Estimates from a network trained on simulations for materials that may not exist (not first-principles results).

Calculations on a NbPtSi/AlAs(001) stack with ML-r2SCAN with HSE06 band edges (remark: this method failed a lab check) yield an n-type SBH of 0.95 eV.
With ML-TASK, we obtain for the hafnium germanide Hf4Ge3 (I-43d) an estimated band gap of 0.00 eV.
Calculations on As2 Ca1 Se4 (R-3m) with ML-r2SCAN meta-GGA yield a shear modulus of 18.6 GPa.
With an ML model of a dielectric-dependent hybrid with spin–orbit coupling, we obtain for Ba0.5Pb0.5Ti0.75Ge0.25O3/CaSnO3 on LaInO3(001) (remark: this method failed a lab check) a band offset CBM(CaSnO3) − CBM(Ba0.5Pb0.5Ti0.75Ge0.25O3) of 0.34 eV.
With ML-r2SCAN meta-GGA, we obtain for intermetallic Ti3Pt2Ga2 (Immm) a formation energy per atom of -0.76 eV per atom.
Calculations on ScCu on CdS(000-1) with ML-r2SCAN meta-GGA yield an interfacial energy σ of -2.05 J m-2.
With ML-HSE06 hybrid DFT, we obtain for a (11-20)-oriented Ce1 H3 Ni3 O6 surface (R3m) (from the bulk band edges) an E_vac − E_VBM of 4.85 eV.
Calculations on TiNi2Ga on Si(110) with ML-r2SCAN meta-GGA yield an interfacial energy σ of 0.32 J m-2.
With ML-r2SCAN meta-GGA, we obtain for Rh as a dilute alloying solute in tungsten (Im-3m) a solution energy relative to the elemental solute of 0.97 eV.
With ML-r2SCAN meta-GGA, we obtain for magnesium titanate (R-3) a direction-averaged phonon thermal conductivity of the isotopically pure crystal at 300 K from the Boltzmann transport equation with r2SCAN of 11.8 W m-1 K-1.
Calculations on a neutral O vacancy in SrIr2O4 (Pnma) (O-rich) with ML-r2SCAN meta-GGA yield an energy of formation of 3.19 eV.
With ML-DFT (PBEsol), we obtain for La4TaSi3 (I4/mcm) an estimated band gap of 0.00 eV.
Calculations on the NaErS2(0001)/YOF(0001) heterojunction with ML-r2SCAN+rVV10 with HSE06 band edges (remark: 4f levels left out) yield a band offset VBM(NaErS2) − VBM(YOF) of 3.25 eV.
Calculations on AgRuO(PO4) (C2/c) with ML-r2SCAN+rVV10 yield an effective mass of electrons of 1.66 m_e.
With ML-HSE06 with spin–orbit coupling, we obtain for Zn0.8125Mg0.1875S0.125Se0.875/AlAs0.8125Sb0.1875 on Si0.46875Ge0.53125(110) (remark: this method failed a lab check) a band offset VBM(Zn0.8125Mg0.1875S0.125Se0.875) − VBM(AlAs0.8125Sb0.1875) of -1.18 eV.
With ML-r2SCAN meta-GGA, we obtain for the (0001) facet of palladium rhodium telluride PdRhTe2 (P-3m1) a γ_surf of 0.55 J m-2.